Machine-learning estimates, not calculations

compound; space group; case; theory; result
zinc-blende Si0.5Ge0.5; F-43m; nearest-neighbor Be_Ge–K_i pair, ordered alloy; ML-estimated HSE; binding energy Eb ((Be_Ge–K_i)^-1 from Be_Ge^-2 + K_i^+1, > 0 is attractive) 0.87 eV
4H-SiC; P6_3mc; nearest-neighbor F_C–Se_C pair; estimated HSE; binding energy Eb ((F_C–Se_C)^0 from F_C^0 + Se_C^0, > 0 is attractive) 1.65 eV
wurtzite ZnO; P63mc; Be on Zn's site next to Be on Zn's site; ML-estimated HSE; binding energy Eb ((Be_Zn–Be_Zn)^0 from Be_Zn^0 + Be_Zn^0, > 0 is attractive) -0.08 eV
monoclinic ZrO2; P21/c; Cu on Zr's site next to interstitial Mn; ML-predicted HSE; binding energy Eb ((Cu_Zr–Mn_i)^+1 from Cu_Zr^-1 + Mn_i^+2, > 0 is attractive) 2.69 eV
monoclinic HfO2; -; nearest-neighbor Y_Hf–Cr_i pair; ML-HSE; binding energy Eb ((Y_Hf–Cr_i)^-1 from Y_Hf^-1 + Cr_i^0, > 0 is attractive) 0.2 eV
cubic In2O3; -; nearest-neighbor F_O–O_i pair; ML-predicted HSE; binding energy Eb (EF at the CBM, > 0 is attractive) 1.88 eV
α-quartz SiO2; P3_221; nearest-neighbor Na_i–O_i pair; surrogate HSE; binding energy Eb ((Na_i–O_i)^-1 from Na_i^+1 + O_i^-2, > 0 is attractive) 2.9 eV
β-Ga2O3; C2/m; F on O's site next to interstitial Be; ML-HSE; binding energy Eb ((F_O–Be_i)^+3 from F_O^+1 + Be_i^+2, > 0 is attractive) -0.79 eV
rhombohedral perovskite AlLaO3; -; nearest-neighbor Be_La–Sr_La pair; ML-predicted HSE; binding energy Eb ((Be_La–Sr_La)^-2 from Be_La^-1 + Sr_La^-1, > 0 is attractive) 0.02 eV
hexagonal GaN; -; nearest-neighbor Be_i–H_i pair; ML-estimated HSE; binding energy Eb ((Be_i–H_i)^+3 from Be_i^+2 + H_i^+1, > 0 is attractive) -0.73 eV
diamond cubic Si; -; nearest-neighbor Ag_Si–C_i pair; estimated HSE; binding energy Eb ((Ag_Si–C_i)^-1 from Ag_Si^-1 + C_i^0, > 0 is attractive) 1.6 eV
theta-Al2O3; -; nearest-neighbor Be_Al–Cl_i pair; ML-predicted HSE; binding energy Eb ((Be_Al–Cl_i)^0 from Be_Al^-1 + Cl_i^+1, > 0 is attractive) 1.66 eV
InGaZnO4; P2/m; Ca on Ga's site next to Nb on In's site, an ordered alloy; ML-estimated HSE; binding energy Eb ((Ca_Ga–Nb_In)^+1 from Ca_Ga^-1 + Nb_In^+2, > 0 is attractive) 0.75 eV
ordered Hf0.5Zr0.5O2; Pc; nearest-neighbor K_Hf–Ta_Zr pair, ordered alloy; ML-HSE; binding energy Eb (EF at the CBM, > 0 is attractive) -0.82 eV
rutile GeO2; P42/mnm; interstitial F next to interstitial Mn; ML-estimated HSE; binding energy Eb (neutral defects, > 0 is attractive) 3.07 eV
cuprite Cu2O; -; nearest-neighbor Sr_Cu–Te_O pair; ML-predicted HSE; binding energy Eb ((Sr_Cu–Te_O)^+1 from Sr_Cu^+1 + Te_O^0, > 0 is attractive) 0.31 eV
HfSiO4; I41/amd; As on O's site next to P on Si's site; ML-HSE; binding energy Eb ((As_O–P_Si)^+6 from As_O^+5 + P_Si^+1, > 0 is attractive) -1.1 eV
rutile (TiO2); -; nearest-neighbor Sn_Ti–Na_i pair; estimated HSE; binding energy Eb (Fermi level at the host's own trapped hole's level, > 0 is attractive) -0.06 eV
wurtzite AlN; -; nearest-neighbor S_N–Mn_i pair; estimated HSE; binding energy Eb (EF at the CBM, > 0 is attractive) 0.61 eV
B1 MgO; -; nearest-neighbor Ti_Mg–N_i pair; surrogate HSE; binding energy Eb ((Ti_Mg–N_i)^0 from Ti_Mg^+1 + N_i^-1, > 0 is attractive) 1.42 eV
zircon (ZrSiO4); -; nearest-neighbor Al_Si–Sc_Zr pair; estimated HSE; binding energy Eb ((Al_Si–Sc_Zr)^+1 from Al_Si^+1 + Sc_Zr^0, > 0 is attractive) 0.56 eV
2H-WSe2; P6_3/mmc; complex of interstitial Mn and interstitial vanadium; estimated HSE; binding energy Eb ((Mn_i–vanadium_i)^+2 from Mn_i^+1 + vanadium_i^+1, > 0 is attractive) 0.36 eV
h-BN; P63/mmc; La on B's site next to P on B's site; ML-HSE; binding energy Eb (EF at midgap, > 0 is attractive) 0.81 eV
zinc-blende GaAs; F-43m; Al on Ga's site next to Br on As's site; ML-estimated HSE; binding energy Eb (EF at midgap, > 0 is attractive) 0.07 eV